Machine-learning estimates, not calculations

a TiSi<sub>2</sub>(021) (Cmcm)/Na<sub>2</sub>O(110) junction was studied in ML-predicted r2SCAN+rVV10 (remark: this method failed a lab check: work of separation), where its work of separation equals 1.7 J/m².

a Cu<sub>3</sub>TaTe<sub>4</sub>(110)/Sr<sub>2</sub>GeSe<sub>4</sub>(010) junction was studied in ML-predicted r2SCAN+rVV10, where its work of separation equals 0.6 J/m².

Within ML-predicted r2SCAN+rVV10, a CoGa(110)/SnTe(110) junction (remark: this method failed a lab check: work of separation) is found to have a work of separation of 1 J/m².

Within ML-predicted r2SCAN+rVV10, Pnnm Zr2Se(010) on R-3m KLaO2(0001) (remark: this method failed a lab check: work of separation) is found to have a work of separation of 0.5 J/m².

Fm-3m Al(110) on C2/c SrGa4O7(110) was studied in ML-predicted r2SCAN+rVV10 (remark: this method failed a lab check: work of separation), where its work of separation equals 1.9 J/m².

Within ML-predicted r2SCAN+rVV10, a NbB<sub>2</sub>(10-11)/RuAl(100) junction is found to have a work of separation of 5.3 J/m².

a SrGa<sub>4</sub>(103)/ZrB<sub>2</sub>(11-20) junction was studied in ML-predicted r2SCAN+rVV10, where its work of separation equals 2.5 J/m².

Within ML-predicted r2SCAN+rVV10, a ZnCO<sub>3</sub>(10-14)/MgF<sub>2</sub>(100) junction is found to have a work of separation of 0.7 J/m².